formula & space group & case & theory & remark & formation energy at the VBM for charge state +2 [eV] \\
\hline
hexagonal magnesium selenide (MgSe) & No. 186 & vanadium atom occupying a Mg lattice site, in the growth that favours it most & ML-r2SCAN with HSE06 band edges & further charges may be stable & -0.77 \\
rhombohedral silver bismuth sulphide (AgBiS2) & No. 166 & vanadium atom occupying a Bi lattice site, in the growth that favours it most & ML-r2SCAN with HSE06 band edges & further charges may be stable & 0.76 \\
triclinic lithium orthogermanate (Li4GeO4) & No. 2 & Os_{Ge} defect, in the growth that favours it most & ML-r2SCAN with HSE06 band edges & further charges may be stable & -2.94 \\
BaLa2O4 & Pnma & C on O's site, in the growth that favours it most & ML-r2SCAN with HSE06 band edges & further charges may be stable & -2.00 \\
tetragonal Nb2ZrSrO8 & No. 119 & Zr_{Nb} defect, in the growth that favours it most & ML-r2SCAN with HSE06 band edges & further charges may be stable & -0.17 \\
monoclinic BIBO (BiB3O6) & No. 14 & N_{O} defect, in the growth that favours it most & ML-r2SCAN with HSE06 band edges & further charges may be stable & 0.85 \\
cubic ordered Ga0.75Al0.25As & No. 215 & Mn_{Ga} defect, in the growth that favours it most & ML-r2SCAN with HSE06 band edges & further charges may be stable & 1.72 \\
trigonal YGeO3 & No. 162 & V_{O} defect, in the growth that favours it most & ML-r2SCAN with HSE06 band edges & further charges may be stable & -1.52 \\
tetragonal TiCa3SrN4 & No. 88 & Mn_{Ca} defect, in the growth that favours it most & ML-r2SCAN with HSE06 band edges & further charges may be stable & -1.90 \\
tetragonal ordered Hg0.25Mg0.75Te & No. 121 & Te_{Mg} defect, in the growth that favours it most & ML-r2SCAN+rVV10 with HSE06 band edges & further charges may be stable & 0.34 \\
orthorhombic In2Ca6P3N3 & No. 62 & In_{P} defect, in the growth that favours it most & ML-r2SCAN with HSE06 band edges & further charges may be stable & 1.61 \\
monoclinic ZnMn2Te3 & No. 9 & Te_{i} defect, in the growth that favours it most & ML-r2SCAN+rVV10 with HSE06 band edges & further charges may be stable & 1.48 \\
tetragonal hafnium(IV) oxide (HfO2) & No. 136 & V_{O} defect, in the growth that favours it most & ML-r2SCAN with HSE06 band edges & further charges may be stable & -5.78 \\
monoclinic BIT & - & Br_{O} defect, in the growth that favours it most & ML-r2SCAN with HSE06 band edges & further charges may be stable & -0.69 \\
trigonal BaGeTeO6 & No. 149 & V_{Ge} defect, in the growth that favours it most & ML-r2SCAN with HSE06 band edges & further charges may be stable & 3.61 \\
tetragonal Pd2La2O5 & No. 84 & vanadium atom occupying a Pd lattice site, in the growth that favours it most & ML-r2SCAN with HSE06 band edges & further charges may be stable & 0.42 \\
monoclinic Bi6ZnO15P2 & No. 5 & Co_{Zn} defect, in the growth that favours it most & ML-r2SCAN with HSE06 band edges & further charges may be stable & -2.68 \\
tetragonal dicopper telluride (Cu2Te) & No. 96 & Te_{i} defect, in the growth that favours it most & ML-r2SCAN with HSE06 band edges & further charges may be stable & 2.82 \\
trigonal ordered CdTe0.5S0.5 & No. 156 & Cr_{Cd} defect, in the growth that favours it most & ML-r2SCAN+rVV10 with HSE06 band edges & further charges may be stable & 1.15 \\
trigonal RhRbTeO6 & No. 149 & Te_{Rb} defect, in the growth that favours it most & ML-r2SCAN with HSE06 band edges & further charges may be stable & 0.82 \\
tetragonal thorium nitride iodide (ThNI) & No. 129 & Th_{i} defect, in the growth that favours it most & ML-r2SCAN+rVV10 with HSE06 band edges & further charges may be stable & 1.53 \\
cubic ordered InAs0.75P0.25 & No. 215 & P_{In} defect, in the growth that favours it most & ML-r2SCAN with HSE06 band edges & further charges may be stable & 0.56 \\
monoclinic Mo2Zr2La3As3O22 & No. 5 & La_{As} defect, in the growth that favours it most & ML-r2SCAN with HSE06 band edges & further charges may be stable & 1.90 \\
monoclinic Y3ONS2 & No. 12 & P_{S} defect, in the growth that favours it most & ML-r2SCAN with HSE06 band edges & further charges may be stable & -0.07 \\